Estimates for ideal, clean interfaces

| Crystal | Functional | Remark | Work of separation [J/m²] |
|---|---|---|---|
| Fm-3m Cu(110) on Fm-3m PbS(100) | ML-estimated r2SCAN+rVV10 | this method failed a lab check: work of separation | 1.4 |
| cubic Al(111)/tetragonal Ag2ZnSnS4(103) | ML-estimated r2SCAN+rVV10 | this method failed a lab check: work of separation | 1.3 |
| cubic VTc(111)/SiO2(100) [P4_32_12] | ML-estimated r2SCAN+rVV10 | this method failed a lab check: work of separation | 3.3 |
| cubic HfMo2(111)/tetragonal BaTe3(101) | ML-estimated r2SCAN+rVV10 | this method failed a lab check: work of separation | 3 |
| cubic ZrMo2(111)/trigonal Mg4Nb2O9(0001) | ML-estimated r2SCAN+rVV10 | this method failed a lab check: work of separation | 2.5 |
| cubic Th(110)/tetragonal NbP(101) | ML-estimated r2SCAN+rVV10 | - | 3.4 |
| rock salt-structured NbC(110)/Pt(111) interface | ML-estimated r2SCAN+rVV10 | this method has passed no lab check, and failed one on pairs that react | 4.4 |
| orthorhombic CuTe(001)/tetragonal ZnGeP2(110) | ML-estimated r2SCAN+rVV10 | this method failed a lab check: work of separation | 0.3 |